# Properties predicted by machine learning (not first-principles results)

[ML-r²SCAN] Rb2S2O3·H2O [C2/m]: estimated bandgap energy = 4.23 eV
[ML-r²SCAN] orthorhombic RaSnSi₃O₉ [Pmn2₁]: estimated bandgap energy = 4.64 eV